ML-DFT-r2SCAN gives Mn2Ir2Bi (space group P4/mbm, #127) a plasma energy ħω_p of 3.2 eV.